{"compound": "amorphous Te84Si10Al6 oxide", "method": "ML-r2SCAN+rVV10", "remark": "a learned potential made the glass", "gravimetric density [g/cm^3]": 5.21}
{"compound": "amorphous lanthanum calcium boron oxide (Ca/(La+Ca+B) = 0.29, B/(La+Ca+B) = 0.2)", "method": "ML-r2SCAN+rVV10", "remark": "a learned potential made the glass", "gravimetric density [g/cm^3]": 4.94}
{"compound": "amorphous aluminum silicon germanium oxide (Si/(Al+Si+Ge) = 0.31, Ge/(Al+Si+Ge) = 0.27)", "method": "ML-r2SCAN+rVV10", "remark": "a learned potential made the glass", "gravimetric density [g/cm^3]": 3.05}
{"compound": "amorphous Sb29As12Te59", "method": "ML-r2SCAN+rVV10", "remark": "a learned potential made the glass", "gravimetric density [g/cm^3]": 5.77}
{"compound": "amorphous lanthanum hafnium lutetium oxide (Hf/(La+Hf+Lu) = 0.36, Lu/(La+Hf+Lu) = 0.27)", "method": "ML-r2SCAN+rVV10", "remark": "a learned potential made the glass", "gravimetric density [g/cm^3]": 8.09}
{"compound": "amorphous S-Ge-In (16 at.% Ge and 10 at.% In, balance S)", "method": "ML-r2SCAN+rVV10", "remark": "a learned potential made the glass", "gravimetric density [g/cm^3]": 2.89}
{"compound": "amorphous Fe-Co-B (32 at.% Co and 12 at.% B, balance Fe)", "method": "ML-r2SCAN", "remark": "a learned potential made the glass", "gravimetric density [g/cm^3]": 7.84}
{"compound": "amorphous silicon boron barium oxide (B/(Si+B+Ba) = 0.27, Ba/(Si+B+Ba) = 0.14)", "method": "ML-r2SCAN+rVV10", "remark": "a learned potential made the glass", "gravimetric density [g/cm^3]": 2.76}
{"compound": "amorphous bismuth aluminum silicon oxide (Al/(Bi+Al+Si) = 0.33, Si/(Bi+Al+Si) = 0.32)", "method": "ML-r2SCAN+rVV10", "remark": "a learned potential made the glass", "gravimetric density [g/cm^3]": 5.14}
{"compound": "amorphous Se-In (49 at.% In, balance Se)", "method": "ML-r2SCAN+rVV10", "remark": "a learned potential made the glass", "gravimetric density [g/cm^3]": 5.35}
{"compound": "amorphous S-Sb-Ge (38 at.% Sb and 15 at.% Ge, balance S)", "method": "ML-r2SCAN+rVV10", "remark": "a learned potential made the glass", "gravimetric density [g/cm^3]": 4.28}
{"compound": "amorphous hafnium aluminum zirconium oxide (Al/(Hf+Al+Zr) = 0.39, Zr/(Hf+Al+Zr) = 0.03)", "method": "ML-r2SCAN+rVV10", "remark": "a learned potential made the glass", "gravimetric density [g/cm^3]": 7.41}